Estimates for ideal, clean interfaces

ML-r2SCAN+rVV10 run on tetragonal WSi2(001)/cubic BaS(100) junction (remark: this method failed a lab check: work of separation) finished: interface separation energy = 0.8 J/m^2
ML-r2SCAN+rVV10 run on CuZn(110) coating on rock salt-type TiC(110) (remark: this method has passed no lab check, and failed one on pairs that react) finished: work of interfacial separation per unit area = 3.3 J/m^2
ML-r2SCAN+rVV10 run on hexagonal Ru(0001)/cubic TmAu(110) junction finished: interface separation energy = 3.7 J/m^2
ML-r2SCAN+rVV10 run on Pm-3m PdCu3(110) on Fm-3m Th(100) finished: interface separation energy = 3.8 J/m^2